Estimates, from a fitted model

ML-estimated Poisson ratio:
R-3m Al6P, 0.26
SrNd2Ga2O7, 0.27
Ti2AlC0.31N0.69, 0.20
Ga3Sb4As, 0.25
B12H8MnN10, 0.26
BaSbSe3, 0.28
Mg3Al2Si3S12, 0.28
Si0.8Co6.32W0.352Mo0.528, 0.30
Ba8Cu3.9Ge42.1, 0.27
Fd-3m GaV2, 0.26
Fm-3m TiZrSiN, 0.23
Al0.8Co6.32Ti0.616Mg0.264, 0.31
H18Pb2C6O, 0.30
Cmmm Nb5B6, 0.19
Ta0.97Hf0.03C0.98, 0.23
BaPt3, 0.34
P-62m Ho0.3Zr2.7Ag4Ge2, 0.30
HfBr3, 0.28
Pt3As, 0.39
Ba4PdO6, 0.29
Cr2Zr3O2N3, 0.27
Y0.08La3.92Si3, 0.27
BGe, 0.17
K3P3H5N, 0.25
Dy2CaGa2O7, 0.30
Cu2Ga0.11Ge0.89Se3, 0.27
Fm-3m Zr0.9Hf0.1C0.96, 0.19
Sn0.95Ge0.05Se, 0.26
Cl4Sn, 0.28
NdAlNi4, 0.31
AgCl0.25I0.75, 0.42
Fm-3m Zr4TaC4N, 0.19